Surrogate-model predictions

We ran estimated HSE06 hybrid DFT on an O interstitial defect paired with a Ta substitutional on Si in β-Si3N4 (No. 176) (remark: shallow levels aren't counted) and found that its trap level E_t − E_v (-1/-2) is 5.18 eV. We ran ML-estimated HSE06 hybrid DFT on a P substitutional on In paired with a Hf substitutional on In in bixbyite In2O3 and found that its E_b for neutral defects (positive if bound) is 0.37 eV.